Estimates, from a fitted model

For each compound: ML-estimated enthalpy of formation from the elements [eV/atom]; ML-estimated bulk modulus [gigapascals]
Br$_4$O$_5$Sb$_2$ is -0.83, 20.3
CuEu$_2$O$_{14}$S$_2$Ti$_2$ is -2.54, 90
Al$_8$CeNi$_4$ is -0.57, 120
HfH4 is -0.32, 102
Ga$_4$Na$_{14}$O$_{13}$ is -1.93, 59
Cl$_3$N is 0.09, 6.8
PPt3 is -0.37, 227
F2Se is -1.39, 16.0
Ti3Re2Sn4O4 is -1.40, 116
As$_3$Sc$_4$ is -1.35, 94
CdLi is -0.28, 36.6
CeO is -3.16, 131
La$_2$Pd$_9$Zn is -0.64, 133
Al$_3$Ca$_4$In$_9$Sb$_{16}$Zr is -0.42, 45.7
B$_6$Mn is -0.21, 227
TlAs5 (Pmc21) is 0.02, 24.8
Te$_2$Zn is -0.34, 47.3
S$_5$Sb$_2$ is -0.21, 18.3
Be$_2$F$_{11}$K$_2$Nb is -3.37, 20.9
GeTi (Fm$\bar{3}$m) is -0.67, 129
Cl$_9$Er$_2$La is -2.66, 35.1
S$_3$Te is 0.00, 14.3
Co$_3$Nb$_2$Se$_8$ is -0.65, 41.0
F$_5$FeNi is -2.40, 56